Output of a DFT surrogate for materials that may not exist.

LaOCl(001) (matlockite type) with a Tl(0001) overlayer | ML-r²SCAN+rVV10 (remark: this method failed a lab check) | reversible work per unit area to separate the interface into two free surfaces 0.29 J m-2
NbN(110) (rock salt type) with a Sb(0001) overlayer | ML-r²SCAN+rVV10 (remark: this method failed a lab check) | reversible work per unit area to separate the interface into two free surfaces 1.40 J m-2
Bi2O3(010) (bismite type) with a Co(0001) overlayer | ML-r²SCAN+rVV10 (remark: this method failed a lab check) | reversible work per unit area to separate the interface into two free surfaces 1.01 J m-2
CoAl(110) on CoSi(110) (FeSi structure) | ML-r²SCAN+rVV10 (remark: this method failed a lab check) | reversible work per unit area to separate the interface into two free surfaces 3.47 J m-2